Estimates, from a fitted model

compound | ML-estimated lattice component of the thermal conductivity [W/m·K]
YbS3: 3.60
CuNiS$_2$: 6.1
Ag$_3$GeAs$_7$: 0.99
Sr3InAs3: 1.32
GeAl$_4$Se$_7$: 2.71
ZrBiRh: 9.5
KSbTe$_2$: 0.69
Sn$_2$Pd$_{0.02}$Pt$_{0.98}$: 2.50
Pmc21 KSi2.7Sn0.3P3: 4.53
HfSeS: 5.4
SmSe0.1S1.9: 2.12
Im$\bar{3}$ Yb$_{0.285}$Ca$_{0.015}$Co$_4$Sb$_{12}$: 4.51
CoNiBi: 3.20
Nb$_{0.8}$Ru$_{0.1}$Co$_{0.9}$Sb: 2.97
P6$_3$/mmc CrAs$_{0.78}$Sb$_{0.22}$: 7.3